These calculated values have been blurred a little, so none is exact.

The approximate r2SCAN result for the minimum energy found with respect to the nearest pair for charge +2 and defect–defect distance 4.79 Å of a pair made of a F dopant on an O site and a Zr dopant on a La site in hexagonal La2O3 is about 0.13 eV.
This section concerns Ru migration by the interstitial mechanism in HfO2 (Pca21, polar orthorhombic, charge +1, unpaired electrons: 1), whose upper limit on E_mig for (0 1 0) in-plane diffusion in approximate r2SCAN is about 2.7 eV.
Using approximate HSE06, we find that the (+/0) charge transition level below the CBM for a pair made of an Ag dopant on a Zn site and a Ga dopant on a Zn site in wurtzite ZnO is about 1.62 eV.
For Ir3V on amorphous HfO2 (remark: a learned potential made the glass), the approximate r2SCAN work of adhesion W_ad for rigid separation is about 2.29 J m⁻².
The approximate r²SCAN+rVV10 with HSE06 band edges result for the E_v(As2Te3) - E_v(MoSe2) of an As2Te3 (100) [C2/m]/MoSe2 (0001) [P63/mmc] stack is 0.25 eV.
Density functional theory with approximate r²SCAN (VASP, relaxed, cells: 2) puts the electron barrier height shift for B for Si in the film (site 1, with 2 Ti and 4 Si as neighbours) at a contact of amorphous Ti0.50Si0.50 on Si, wide sample 4 at about 0.0 eV.
